Machine-learning estimates for known or invented materials

Ca3SiO in R-3m, interstitial H / an ML model of the study of a defect (r2SCAN, against HSE06's band edges) (remark: further charges may be stable) / E_form (mid-gap Fermi level, growth conditions favoring the defect): 0.82 eV
MgZnGe2As4(211) slab in I-4 / ML-r²SCAN / surface energy: 0.73 J m-2